ML-r²SCAN predicts that CaAcBeTaO₆ (Pc, no. 7) has a static dielectric constant κ of 28.1. ML-r²SCAN gives the v_Al× defect in lutetium aluminum garnet (LuAG) (Al-rich conditions) a defect formation energy of 12.26 eV. ML-r²SCAN predicts that Lu₁₅Pt₈Au₄C₁₂ (Cmm2, no. 35) has a bulk elastic modulus of 141 GPa. ML-HSE06 gives ordered Hg₀.₅Zn₀.₅Br₂ (P2/c, no. 13) an estimated electronic band gap of 3.16 eV. ML-HSE06 gives the Mn_Li defect in LiInMo₃O₈ (P3m1, no. 156) (remark: further charges may be stable) a (0/+) donor level above the valence band of 2.20 eV. ML-r2SCAN+rVV10 with HSE06 band edges predicts that Si(100) [Fd-3m] covered by Ni₂B(211) [I4/mcm] (remark: this method failed a lab check) has a φBn of 0.63 eV. ML-r²SCAN predicts that the CuGa₂/InAs(001) metal-semiconductor junction has an interfacial energy σ of 0.63 J/m². ML-PBEsol gives the (102) surface of LaFeCoSi2 (P4/nmm) an electron work function of 3.81 eV. ML-r²SCAN gives LiMgScTa₂ZnN₆ (Cc, no. 9) an estimated electronic band gap of 1.78 eV. ML-r²SCAN gives the Rb₆InSiAg₇SnP₈(100) surface (P2₁/c, no. 14) an ionization potential of 2.84 eV. ML-r2SCAN+rVV10 gives CS2 (P-3m1) (remark: without LO-TO splitting) a highest-frequency Γ mode without LO–TO splitting of 1280 cm^-1. ML-r2SCAN+rVV10 predicts that Ba₃SbTe (P3m1, no. 156) has a formation energy from the elements of -1.41 eV atom⁻¹.